SrLa2 (Immm) by ML-r2SCAN => 33 component of the elastic stiffness tensor in Voigt notation 40 GPa
Ca2CuNi3 (Fmmm) by ML-r2SCAN => 33 component of the elastic stiffness tensor in Voigt notation 131 GPa
La3Nb2Pd2As4 (Immm) by ML-r2SCAN => 33 component of the elastic stiffness tensor in Voigt notation 170 GPa
LaMnRh6 (P4/mmm) by ML-r2SCAN => 33 component of the elastic stiffness tensor in Voigt notation 235 GPa
LuAu4 (I4/m) by ML-r2SCAN => 33 component of the elastic stiffness tensor in Voigt notation 174 GPa
CaMgTi2 (Pmc21) by ML-r2SCAN => 33 component of the elastic stiffness tensor in Voigt notation 83 GPa
Ca10C3Bi4 (I4/mmm) by ML-r2SCAN => 33 component of the elastic stiffness tensor in Voigt notation 83 GPa
Mg4ZrAg5 (P4/mmm) by ML-r2SCAN => 33 component of the elastic stiffness tensor in Voigt notation 94 GPa
Gd2OS2 (Pnma) by ML-r2SCAN => 33 component of the elastic stiffness tensor in Voigt notation 131 GPa
Cu5Ga3 (Cmmm) by ML-r2SCAN => 33 component of the elastic stiffness tensor in Voigt notation 174 GPa
Mg3Ga2Al (P4/mmm) by ML-r2SCAN => 33 component of the elastic stiffness tensor in Voigt notation 94 GPa
CaW6Se4S4 (P1) by ML-r2SCAN => 33 component of the elastic stiffness tensor in Voigt notation 144 GPa
RhNiIrGa (Pm) by ML-r2SCAN => 33 component of the elastic stiffness tensor in Voigt notation 385 GPa
scandium monoantimonide (P6_3/mmc) by ML-r2SCAN => 33 component of the elastic stiffness tensor in Voigt notation 121 GPa
Zr2Mg (I4/mmm) by ML-r2SCAN => 33 component of the elastic stiffness tensor in Voigt notation 86 GPa
VAl3Ni4 (I4/mmm) by ML-r2SCAN => 33 component of the elastic stiffness tensor in Voigt notation 222 GPa
YAu3 (R-3m) by ML-r2SCAN => 33 component of the elastic stiffness tensor in Voigt notation 147 GPa
Fe2TcTl (Cmcm) by ML-r2SCAN => 33 component of the elastic stiffness tensor in Voigt notation 168 GPa
Sr2Rh2O5 (P4/mmm) by ML-r2SCAN => 33 component of the elastic stiffness tensor in Voigt notation 214 GPa
Mg2Zr3Zn2 (C2/m) by ML-r2SCAN => 33 component of the elastic stiffness tensor in Voigt notation 120 GPa
LaTi4Rh5W (Imma) by ML-r2SCAN => 33 component of the elastic stiffness tensor in Voigt notation 245 GPa
Sr3La2Al7 (R-3m) by ML-r2SCAN => 33 component of the elastic stiffness tensor in Voigt notation 102 GPa
SeTi2Si (Cmcm) by ML-r2SCAN => 33 component of the elastic stiffness tensor in Voigt notation 221 GPa
InTiTaO6 (P-31c) by ML-r2SCAN => 33 component of the elastic stiffness tensor in Voigt notation 217 GPa
Sr3ScBi2Sb2 (I4/mmm) by ML-r²SCAN+rVV10 => 33 component of the elastic stiffness tensor in Voigt notation 72 GPa
Mg3Pt2Cu (P4/mmm) by ML-r2SCAN => 33 component of the elastic stiffness tensor in Voigt notation 129 GPa
Ta2WTe4Se2 (R3m) by ML-r²SCAN+rVV10 => 33 component of the elastic stiffness tensor in Voigt notation 46 GPa
Ba3Pd4Al2 (C2/m) by ML-r2SCAN => 33 component of the elastic stiffness tensor in Voigt notation 69 GPa
SrCaCrF7 (Pnma) by ML-r²SCAN+U => 33 component of the elastic stiffness tensor in Voigt notation 107 GPa
As3W2SbO12 (P1) by ML-r2SCAN => 33 component of the elastic stiffness tensor in Voigt notation 65 GPa
Y5AlAsP (Amm2) by ML-r2SCAN => 33 component of the elastic stiffness tensor in Voigt notation 130 GPa
W3Fe8Ga (R3m) by ML-r2SCAN => 33 component of the elastic stiffness tensor in Voigt notation 363 GPa